- NbPdIn2 (P4/mmm): ML-r2SCAN ρλ product along the best axis 15.0 ×10⁻¹⁶ Ω m²
- tetragonal Y₂Ta₂VCu₂Bi (P-4m2, tetragonal): ML-r2SCAN ρλ product along the best axis 21.6 ×10⁻¹⁶ Ω m²
- monoclinic CrFe₅Ni₆ (C2/m, monoclinic): ML-r2SCAN ρλ product along the best axis 10.8 ×10⁻¹⁶ Ω m²
- orthorhombic Au₃Al₂Bi (Cmcm, orthorhombic): ML-r2SCAN ρλ product along the best axis 14.1 ×10⁻¹⁶ Ω m²
- triclinic GaZrBiTe (P1, triclinic): ML-r²SCAN+rVV10 ρλ product along the best axis 43.6 ×10⁻¹⁶ Ω m²
- TiMnMg5 (P4/mmm): ML-r2SCAN ρλ product along the best axis 19.5 ×10⁻¹⁶ Ω m²
- rhombohedral Nb₂Mn₃Ru (R-3m, rhombohedral): ML-r2SCAN ρλ product along the best axis 18.5 ×10⁻¹⁶ Ω m²
- monoclinic F₂Cu₂Ga₃ (C2/m, monoclinic): ML-r2SCAN ρλ product along the best axis 12.2 ×10⁻¹⁶ Ω m²
- tetragonal Zr₄SiCu (P4/mmm, tetragonal): ML-r2SCAN ρλ product along the best axis 12.8 ×10⁻¹⁶ Ω m²
- Zr2TiRh5 (Pbam): ML-r2SCAN ρλ product along the best axis 17.5 ×10⁻¹⁶ Ω m²
- tetragonal AuZnAl₄ (P4/mmm, tetragonal): ML-r2SCAN ρλ product along the best axis 14.5 ×10⁻¹⁶ Ω m²
- tetragonal Nb₃Mg₂ (P4/mbm, tetragonal): ML-r2SCAN ρλ product along the best axis 9.5 ×10⁻¹⁶ Ω m²
- monoclinic Ni₆Pt₅Zn (C2/m, monoclinic): ML-r2SCAN ρλ product along the best axis 8.8 ×10⁻¹⁶ Ω m²
- BaCo2Sb2 (I4/mmm): ML-r2SCAN ρλ product along the best axis 16.8 ×10⁻¹⁶ Ω m²
- rhombohedral MgLa₄Sn₂ (R3m, rhombohedral): ML-r2SCAN ρλ product along the best axis 35.7 ×10⁻¹⁶ Ω m²
- orthorhombic LaSi (Pnma, orthorhombic): ML-r2SCAN ρλ product along the best axis 15.0 ×10⁻¹⁶ Ω m²